Estimated by a model fitted to DFT

Calculations on Fm-3m Pd(111) on Pm-3m SrMg(111) with ML-predicted r²SCAN+rVV10 yield a work of separation of 3.32 J/m².
Calculations on a Ga(010) coating on MoN(0001) with ML-predicted r²SCAN+rVV10 (remark: this method has passed no lab check, and failed one on pairs that react) yield a work of separation of 2.15 J/m².
With ML-predicted r²SCAN+rVV10, we obtain for the Y₂C₃(110) [I4̄3d]/Pt(111) [Fm3̄m] interface a work of separation of 3.6 J/m².
With ML-predicted r²SCAN+rVV10, we obtain for the FePt(101) [P4/mmm]/La(111) [Fm3̄m] interface a work of separation of 3.54 J/m².